Properties predicted by machine learning for possibly hypothetical materials (not simulated directly)

Formula  Method  Remark  Work of separation [J/m²]
Ir(001) on LaB6(111) (calcium hexaboride structure)  ML-r2SCAN+rVV10  this method failed a lab check  3.77
TiAl(101) deposited on La2SiO5(−101) (X1 oxyorthosilicate structure)  ML-r2SCAN+rVV10  this method failed a lab check  1.32
Al3Sc(111) on Pt2Si(101) (ThH2 structure)  ML-r2SCAN+rVV10  this method failed a lab check  2.98
Rh(111) deposited on TaSi2(11−21) (C40 structure)  ML-r2SCAN+rVV10  this method failed a lab check  5.09
Os(0001) on RuB2(210) (ruthenium diboride structure)  ML-r2SCAN+rVV10  this method failed a lab check  4.20
Sb(0001) on WO3(001) (monoclinic tungsten trioxide structure)  ML-r2SCAN+rVV10  this method failed a lab check  0.39
Au(111) on TiB(101) (FeB structure)  ML-r2SCAN+rVV10  this method failed a lab check  2.98
Ir(001) deposited on Al2SiO5(001) (andalusite structure)  ML-r2SCAN+rVV10  this method failed a lab check  1.18
Hf(0001) deposited on BeO(11−20) (wurtzite structure)  ML-r2SCAN+rVV10  this method failed a lab check  1.25
TiN(001) deposited on NbN(110) (rock salt structure)  ML-r2SCAN+rVV10  this method failed a lab check  2.51
CuPd(110) deposited on ReO3(110) (rhenium trioxide structure)  ML-r2SCAN+rVV10  this method failed a lab check  0.78
Pt3Sn(111) deposited on RuO2(101) (rutile structure)  ML-r2SCAN+rVV10  this method failed a lab check  1.76
Pt3Sn(111) deposited on HfC(001) (rock salt structure)  ML-r2SCAN+rVV10  this method failed a lab check  2.66
Bi(0001) deposited on Zr-terminated SrZrO3(101) (orthorhombic perovskite structure)  ML-r2SCAN+rVV10  this method failed a lab check  0.43
Os(0001) deposited on NaCl(110) (rock salt structure)  ML-r2SCAN+rVV10  this method failed a lab check  0.60
CuAu(101) deposited on LaAlO3(10−14) (rhombohedral perovskite structure)  ML-r2SCAN+rVV10  this method failed a lab check  1.01
Cu(001) deposited on NaF(001) (rock salt structure)  ML-r2SCAN+rVV10  this method failed a lab check  0.38
Pb(001) on Mo-ended Mo3Si(110) (A15 structure)  ML-r2SCAN+rVV10  this method failed a lab check  2.34
Ca(111) deposited on Al-terminated Nb2AlC(0001) (211 MAX structure)  ML-r2SCAN+rVV10  this method failed a lab check  1.91
NiAl(110) deposited on LiTaO3(10−10) (lithium niobate structure)  ML-r2SCAN+rVV10  this method failed a lab check  1.04
Pb(001) deposited on Co-terminated CoSi(111) (FeSi structure)  ML-r2SCAN+rVV10  this method failed a lab check  1.62
Sc(0001) deposited on CaF2(110) (fluorite structure)  ML-r2SCAN+rVV10  this method failed a lab check  0.93
Ga(010) deposited on Li2CO3(001) (zabuyelite structure)  ML-r2SCAN+rVV10  this method failed a lab check  0.23
Nb(110) deposited on ZnTiO3(0001) (ilmenite structure)  ML-r2SCAN+rVV10  this method failed a lab check  2.02
Zn(0001) on MoO2(100) (tugarinovite structure)  ML-r2SCAN+rVV10  this method failed a lab check  0.87
Co(0001) deposited on MgWO4(−111) (wolframite structure)  ML-r2SCAN+rVV10  this method failed a lab check  1.07
Bi(0001) deposited on B-terminated MoB2(0001) (rhombohedral MoB2 structure)  ML-r2SCAN+rVV10  this method failed a lab check  0.91
Ir(001) on MoB(112) (α-MoB structure)  ML-r2SCAN+rVV10  this method failed a lab check  5.35
AgMg(110) on Si3N4(0001) (α-silicon nitride structure)  ML-r2SCAN+rVV10  this method failed a lab check  1.75
Be(0001) deposited on NaTaO3(001) (orthorhombic perovskite structure)  ML-r2SCAN+rVV10  this method failed a lab check  1.09
K(110) deposited on La-terminated La2SiO5(010) (X1 oxyorthosilicate structure)  ML-r2SCAN+rVV10  this method failed a lab check  0.48
Y(0001) deposited on BeO(10−10) (wurtzite structure)  ML-r2SCAN+rVV10  this method failed a lab check  1.09